README: all listed values are machine-learned estimates of what the stated method would give and should not be cited as calculations or measurements. Some random noise has been added.

If ML-estimated r2SCAN is used for tin substituting for Si at the plane of contact between amorphous In₀.₉P₀.₁O₁.₆ and silicon(001) (remark: an idealized interface; a learned potential made the glass), the resulting interface segregation energy (lowest-energy interface site minus semiconductor bulk site) is about -0.1 eV.
If you need the segregation energy (energy change on moving the dopant from inside the semiconductor to its most stable interface site) for the sodium interstitial placed at the La₂Ni₃ (relaxed from COD 1540869)-on-germanium(110) interface (remark: an idealized interface), ML-estimated r2SCAN gives -0.4 eV.
When the VCoSi/SiGe(110) interface with a single ruthenium interstitial (remark: an idealized interface) is treated with ML-estimated r2SCAN, the dopant segregation energy (best interface site relative to the semiconductor interior, negative if the interface is preferred) is -2.72 eV.
If you need the segregation energy (minimum dopant energy over interface sites minus its energy within the semiconductor) for a substitutional phosphorus atom at the boundary between SiGe(110) and a film of magnesium (remark: an idealized interface), ML-estimated r2SCAN gives about -1.21 eV.
Our ML-estimated r2SCAN estimate of the bulk-to-interface transfer energy (dopant energy at the best interface site minus that in the semiconductor) for the chromium interstitial at the silicon(110) face beneath a layer of calcium (remark: an idealized interface) is -1.58 eV.
The ML-estimated r2SCAN prediction for the solute segregation energy (energy with the dopant at its preferred interface site less that with it in the semiconductor) of a single palladium interstitial placed at the NiGa-on-SiGe(001) interface (remark: an idealized interface) is -1.5 eV.
Next is one carbon atom in place of a host Si atom at the interface that silicon(110) forms with Ta₅B₆ (remark: an idealized interface), where ML-estimated r2SCAN puts the segregation energy per dopant atom at -0.5 eV.
Question: For the zirconium interstitial at the interface between vanadium digermanide (CrSi2 type) and silicon(111) (remark: an idealized interface), what is the best-site segregation energy in ML-estimated r2SCAN? Answer: -2.9 eV.
For a system consisting of a substitutional magnesium atom at the germanium(001) face beneath a layer of dizirconium silicide (remark: an idealized interface), the ML-estimated r2SCAN dopant segregation energy is -1.8 eV.
